Machine-learning estimates for real and hypothetical materials (not simulated directly)

- La<sub>3</sub>PdPt<sub>2</sub>ZnIn<sub>2</sub> (Amm2): ML-DFT (r2SCAN) lightness (L*) 76.9